According to ML-r2SCAN+rVV10, amorphous (Ge0.5Si0.31Hf0.19)O2 (remark: a learned potential made the glass) has an average cation CN of 4.37.

According to ML-r2SCAN+rVV10, amorphous Hf34.2Sr4.7O37.3N23.8 (remark: a learned potential made the glass) has an average cation CN of 5.97.

According to ML-r2SCAN+rVV10, amorphous Si62Te25Cu13 oxide (remark: a learned potential made the glass) has an average cation CN of 4.04.

At the ML-r2SCAN+rVV10 level, amorphous boron phosphorus zinc yttrium oxide (B0.53P0.24Zn0.16Y0.07O1.66) (remark: a learned potential made the glass) shows an average cation CN of 3.79.

According to ML-r2SCAN+rVV10, amorphous Sn51Hf49 oxide (remark: a learned potential made the glass) has an average cation CN of 6.15.

According to ML-r2SCAN+rVV10, amorphous Hf-Y-O (cation ratio Hf:Y = 96:4) (remark: a learned potential made the glass) has an average cation CN of 6.46.

According to ML-r2SCAN+rVV10, amorphous Ge29.8La7.5O46.4N16.3 (remark: a learned potential made the glass) has an average cation CN of 4.83.

According to ML-r2SCAN+rVV10, amorphous Hf41.3O11.2N47.6 (remark: a learned potential made the glass) has an average cation CN of 5.63.